Properties predicted by machine learning for known or invented materials.

According to ML-r2SCAN+rVV10, the niobium–antimony anti-site defect pair in Nb3Sb2Te5 (I-43m) (charge: 0) has an energy to exchange two nearby atoms of 4.13 eV.